Approximate values from a learned model for possibly hypothetical materials (not calculations)

Nb3Sn/Ge(111) stack by ML-r2SCAN with HSE06 band edges (remark: this method failed a lab check) -> φBn 0.51 eV
Co2FeAl(110)/LaP(100) interface by ML-r2SCAN+rVV10 with HSE06 band edges (remark: this method failed a lab check) -> φBn -0.48 eV